Estimates for ideal, clean interfaces

crystal, method, remark, result
PdCu3(110)/Gd2BiO2(101) interface, ML-predicted r2SCAN+rVV10, -, separation work 1.76 J/m²
P21/m HfTe3(001) on Fd-3m LaPt2(100), ML-predicted r2SCAN+rVV10, -, separation work 1.61 J/m²
CsCl(100)/Cu2CdSnS4(001) interface, ML-predicted r2SCAN+rVV10, -, separation work 0.38 J/m²
NiS(10-11)/ThIr5(11-21) interface, ML-predicted r2SCAN+rVV10, -, separation work 2.88 J/m²
interface between CuPd(110) and RuSi(110) (caesium chloride structure), ML-predicted r2SCAN+rVV10, "this method has passed no lab check, and failed one on pairs that react", ideal work of separation (W_sep) 3.67 J/m²
Pd2Ge(10-10)/NaRhO2(10-14) interface, ML-predicted r2SCAN+rVV10, this method failed a lab check: work of separation, separation work 1.62 J/m²
I4/mcm Ta2Si(112) on R-3c Fe2O3(0001), ML-predicted r2SCAN+rVV10, this method failed a lab check: work of separation, separation work 3.54 J/m²
Cu2ZnSnS4(100)/NaN3(01-12) interface, ML-predicted r2SCAN+rVV10, -, separation work 0.19 J/m²
RuAl(110)/BaSb2O6(10-11) interface, ML-predicted r2SCAN+rVV10, this method failed a lab check: work of separation, separation work 2.11 J/m²
I41/amd Mo2N(001) on P63/mmc TiSe(10-10), ML-predicted r2SCAN+rVV10, -, separation work 2 J/m²
Al(100)/ZrRu(111) interface, ML-predicted r2SCAN+rVV10, -, separation work 4.36 J/m²
TiSi2(010) [Fddd]/Pm(0001) interface, ML-predicted r2SCAN+rVV10, -, separation work 2.67 J/m²
HfTe3(001)/Ru(0001) interface, ML-predicted r2SCAN+rVV10, -, separation work 1.84 J/m²
Im-3m Ta(110) on Pnnm Ti2Se(110), ML-predicted r2SCAN+rVV10, -, separation work 3.57 J/m²
Ga(100)/FePt(101) interface, ML-predicted r2SCAN+rVV10, -, separation work 3.05 J/m²
CuInS2(101)/SrCN2(11-20) interface, ML-predicted r2SCAN+rVV10, -, separation work 1.21 J/m²
Al(100)/YGe3(001) interface, ML-predicted r2SCAN+rVV10, -, separation work 1.75 J/m²
GaO2H(100)/BaF2(111) interface, ML-predicted r2SCAN+rVV10, -, separation work 0.65 J/m²
Pt3Si(110)/BaMg2Sb2(0001) interface, ML-predicted r2SCAN+rVV10, this method failed a lab check: work of separation, separation work 1.92 J/m²
Sb(0001)/HgIn(10-14) interface, ML-predicted r2SCAN+rVV10, -, separation work 0.63 J/m²
ThN(100)/NdMg2(110) interface, ML-predicted r2SCAN+rVV10, -, separation work 1.67 J/m²
Pm-3m VIr3(111) on I4/mcm Zr2Ni(110), ML-predicted r2SCAN+rVV10, -, separation work 5.16 J/m²
Mo2C(111)/Si2N2O(110) interface, ML-predicted r2SCAN+rVV10, this method failed a lab check: work of separation, separation work 2.31 J/m²
I41md TaAs(103) on I4/mmm BaO2(110), ML-predicted r2SCAN+rVV10, this method failed a lab check: work of separation, separation work 0.46 J/m²
LaCu2(10-11)/NbAu2(10-10) interface, ML-predicted r2SCAN+rVV10, -, separation work 3.1 J/m²
TaS3(10-2)/PtSn(10-11) interface, ML-predicted r2SCAN+rVV10, -, separation work 0.89 J/m²
α-W(110)/Ba2MgWO6(100) interface, ML-predicted r2SCAN+rVV10, this method failed a lab check: work of separation, separation work 2.11 J/m²
Ti3AlC(111)/Hf3Al3C5(0001) interface, ML-predicted r2SCAN+rVV10, -, separation work 3.32 J/m²
Co2FeAl(110)/HfGeTe4(010) interface, ML-predicted r2SCAN+rVV10, this method failed a lab check: work of separation, separation work 1.03 J/m²
Pt(100)/InN(10-10) interface, ML-predicted r2SCAN+rVV10, this method failed a lab check: work of separation, separation work 2.8 J/m²
LuMg(111)/Ta2C(0001) interface, ML-predicted r2SCAN+rVV10, -, separation work 3.15 J/m²
Nb2GaC(0001)/ZnSiN2(010) interface, ML-predicted r2SCAN+rVV10, this method failed a lab check: work of separation, separation work 3.59 J/m²